ML-r2SCAN+U shifted to the HSE06 gap gives triclinic CaTi11O20 (P-1) a direct absorption at 589 nm of 17 per μm. ML-r2SCAN shifted to the HSE06 gap predicts that monoclinic Ag2CuBaF6 (P21/c) has a direct absorption at 589 nm of 0 per μm. ML-r2SCAN shifted to the HSE06 gap predicts that orthorhombic SbPS (Pca21) has a direct absorption at 589 nm of 4 per μm. ML-r2SCAN+rVV10 shifted to the HSE06 gap gives monoclinic Fe(ClCN)2 (C2/m) a direct absorption at 589 nm of 0 per μm. ML-r2SCAN shifted to the HSE06 gap gives orthorhombic SrZnOSe (Cmc21) a direct absorption at 589 nm of 0 per μm. ML-r2SCAN shifted to the HSE06 gap gives tetragonal Li4Ca5Cu6Sn5Se20 (I-4) a direct absorption at 589 nm of 5 per μm. ML-r2SCAN shifted to the HSE06 gap gives triclinic Er3Au3Sb4 (P-1) a direct absorption at 589 nm of 66 per μm. ML-r2SCAN shifted to the HSE06 gap gives orthorhombic CaCu2O3 (Cmmm) a direct absorption at 589 nm of 0 per μm. ML-r2SCAN+U shifted to the HSE06 gap gives SrMnAs2O7 (C2) a direct absorption at 589 nm of 0 per μm. ML-r2SCAN shifted to the HSE06 gap gives tetragonal SrLiSeF (P4/nmm) a direct absorption at 589 nm of 0 per μm. ML-r2SCAN shifted to the HSE06 gap gives monoclinic Rb2Mn3S4 (P2/c) a direct absorption at 589 nm of 0 per μm. ML-r2SCAN+rVV10 shifted to the HSE06 gap gives trigonal Y2At2I3F (P3m1) a direct absorption at 589 nm of 0 per μm.